Compound  Method  Remark  Conduction offset (film less substrate) [eV]
Bi2Te2Se(0001) on a SrTiO3(100) substrate, lattice match 2  ML-r2SCAN+rVV10 with HSE06 band edges  -  -1.70
Ba3V2O8(01-12) on a TlBiS2(10-11) substrate  ML-r2SCAN+rVV10 with HSE06 band edges  -  2.07
Mg2Si(111) on a NaCl(100) substrate  ML-r2SCAN+rVV10 with HSE06 band edges  -  -1.08
I-4m2 KGa3(112) on Fm-3m MgSe(100)  ML-r2SCAN+rVV10 with HSE06 band edges  -  -0.21
BAs(111)B on a CaPdF6(10-11) substrate, lattice match 2  ML-r2SCAN+rVV10 with HSE06 band edges  -  0.65
LiI(110) on a SiB3(010) substrate  ML-r2SCAN+rVV10 with HSE06 band edges  -  1.69
BaSb2O6(11-20) on a RbSmSe2(0001) substrate  ML-r2SCAN+rVV10 with HSE06 band edges  4f levels left out  -1.84
CaF2(111) on a Ba2ZnO3(001) substrate  ML-r2SCAN+rVV10 with HSE06 band edges  -  1.34
SrHfO3(010) on a SiC(110) [F-43m] substrate  ML-r2SCAN+rVV10 with HSE06 band edges  -  1.47
hexagonal CdS(11-20) on an ilmenite-type CaSnO3(01-12) substrate  ML-r2SCAN+rVV10 with HSE06 band edges  -  -1.23
MgPdF6(01-12) on an Ag2BaGeS4(100) substrate  ML-r2SCAN+rVV10 with HSE06 band edges  -  -1.06
ScPtSb(110) on an InP(111)B substrate  ML-r2SCAN+rVV10 with HSE06 band edges  -  0.56
CsICl2(01-12) on a Ba2CaWO6(001) substrate  ML-r2SCAN+rVV10 with HSE06 band edges  -  -0.73
triclinic HfZrO4(110) [baddeleyite (110)] on an InAs(110) substrate  ML-r2SCAN+rVV10 with HSE06 band edges  -  2.30
NaCl(110) on a SnO(001) substrate, lattice match 2  ML-r2SCAN+rVV10 with HSE06 band edges  -  2.99
cubic LaAlO3(110) on a RbIO3(11-20) substrate, lattice match 2  ML-r2SCAN+rVV10 with HSE06 band edges  -  1.62
AgScSe2(10-12) on a Nb2O5(100) substrate  ML-r2SCAN+rVV10 with HSE06 band edges  -  0.76
cubic C(111) on a RbYS2(0001) substrate, lattice match 2  ML-r2SCAN+rVV10 with HSE06 band edges  -  -0.11
P-4m2 AlGaAs2(100) [zincblende (110)] on I-42d CuGaS2(110)  ML-r2SCAN+rVV10 with HSE06 band edges  -  0.04
TlBiS2(01-12) on a FeSe2(001) substrate  ML-r2SCAN+rVV10 with HSE06 band edges  -  -1.33
I4/mmm BaO2(001) on P42/mmc PtS(101)  ML-r2SCAN+rVV10 with HSE06 band edges  -  1.39
Fm-3m K2Pt(110) on P2/c InNbO4(11-1)  ML-r2SCAN+rVV10 with HSE06 band edges  -  -0.47
PrAlO3(11-20) on a Zn2SnO4(010) [spinel (110)] substrate, lattice match 2  ML-r2SCAN+rVV10 with HSE06 band edges  4f levels left out  2.09
AgBr(100) on a Si(100) substrate  ML-r2SCAN+rVV10 with HSE06 band edges  -  0.00
ZrOS(110) on a Na2S(111) substrate  ML-r2SCAN+rVV10 with HSE06 band edges  -  -0.92
P41212 MgAs4(100) on P4/nmm SnO(001), fit 2  ML-r2SCAN+rVV10 with HSE06 band edges  -  0.96
cubic C(100) on a PbS(100) substrate  ML-r2SCAN+rVV10 with HSE06 band edges  -  3.83
IrAs3(110) on a CsPbCl3(100) substrate  ML-r2SCAN+rVV10 with HSE06 band edges  -  0.21
Bi2Se3(0001) on a SiC2N4(100) substrate  ML-r2SCAN+rVV10 with HSE06 band edges  -  -3.83
Fm-3m RbBr(100) on Pmc21 AlGaN2(010) [wurtzite (10-10)]  ML-r2SCAN+rVV10 with HSE06 band edges  -  -0.39
cubic ZnS(110) on a triclinic HfZrO4(001) [baddeleyite (001)] substrate  ML-r2SCAN+rVV10 with HSE06 band edges  -  -0.16
Pm-3m RbCaF3(110) on R-3m RbErS2(0001)  ML-r2SCAN+rVV10 with HSE06 band edges  4f levels left out  -0.71